Surrogate-model predictions

We ran estimated HSE06 on As on the N sublattice next to the Na-on-Ga substitution in wurtzite GaN and found that its binding energy associated with As_N(+1) + Na_Ga(+1) + h⁺ → As_N–Na_Ga(+3) is 2.76 eV.
We ran ML-HSE06 on substitutional calcium on the zirconium sublattice paired with sodium replacing a zirconium atom in monoclinic ZrO2 and found that its defect-pair binding energy for Ca_Zr(0) + Na_Zr(-1) → Ca_Zr–Na_Zr(-1) is 1.04 eV.
We ran ML-HSE06 on a single Cd atom replacing Hf directly beside the P_O substitutional defect in polar orthorhombic HfO2 and found that its binding energy (positive if they attract) (Cd_Hf(-2) + P_O(+5) → Cd_Hf–P_O(+3)) is 3.51 eV.